These calculated values have been blurred a little, so none is exact

## 4H-SiC, single Cl atom replacing C adjacent to the Si-on-C substitution
approximate HSE06 results
binding energy evaluated at mid-gap: -0.07 eV

## wurtzite GaN, C-on-Ga substitution paired with F substituting for N at nearest-neighbour distance
approximate HSE06 results
binding energy (Fermi level at the valence band's top): 1.31 eV

## monoclinic HfO2, first-neighbour pair formed by Sc at a site normally held by Hf and one Cu atom in an interstitial position
approximate HSE06 results
binding energy (positive if they attract) (Sc_Hf(-1) + Cu_i(+1) → Sc_Hf–Cu_i(0)): 0.5 eV